Surrogate-model predictions

{"compound": "hexagonal La2O3", "system": "single Sb atom replacing La with C at a site normally held by O as its nearest neighbour", "method": "ML-estimated HSE06", "remark": "shallow levels aren't counted", "distance of the +8/+6 level below the conduction band [eV]": 3.6}